We used a machine-learned model to estimate what the named method would give for every value below; these are not calculations or measurements. Some random noise has been added.

The ML-estimated r2SCAN+rVV10 prediction for the work of separation (relaxed, with the impurity staying on whichever surface gives the lower energy) of an interface holding S at 0.64 monolayer coverage between Nb(110) and TiN(110) (rock salt structure) (remark: this method has passed no lab check, and failed one on pairs that react) is about 2.08 J/m2.
System: an interstitial Mn atom and Ca at a site normally held by B on neighbouring sites in zinc-blende BAs; functional: ML-estimated HSE06; pair dissociation energy (energy needed to split the neutral pair into isolated neutral defects): 2.72 eV.
Note on NiAl(110) deposited over 10.3 atoms of H per square nanometre on NbN(001) (rock salt structure) (remark: this method has passed no lab check, and failed one on pairs that react): interfacial work of separation (both surfaces relaxed, impurity retained by the one that binds it more strongly) with ML-estimated r2SCAN+rVV10 is about 1.13 J/m2.
The ML-estimated HSE06 value of the interstitial-to-cluster binding energy for an extra Fe atom between lattice sites bound to the Te3V complex in silicon (remark: all defects neutral) is 1.2 eV.
For Mg(0001)/HfO2(-111) (baddeleyite structure) with O at 0.80 monolayer coverage between film and substrate (remark: this method failed a lab check: a work of adhesion's change between two substrates), the film-substrate work of separation (including relaxation, with the impurity remaining on the surface where it is more stable) at the ML-estimated r2SCAN+rVV10 level of theory is 2.2 J/m2.
The ML-estimated r2SCAN number for the segregation energy of Sb occupying one Si site at the boundary between Si(001) and a film of BaSi (remark: an idealized interface) is -1.7 eV.
The ML-estimated r2SCAN+rVV10 prediction for the work of separation (relaxed separated slabs minus the joined interface, per unit area, with the impurity on its preferred side) of the NiAl(110)/baddeleyite-type HfO2(111) interface after the addition of Mg at an areal density of 5.5 nm^-2 (remark: this method failed a lab check: a work of adhesion's change between two substrates) is 1.30 J/m².
Here the interfacial segregation energy for one Al atom in place of a host Si atom at the interface that Si(111) forms with Au (fcc) (remark: an idealized interface) is given by ML-estimated r2SCAN as -2.3 eV.
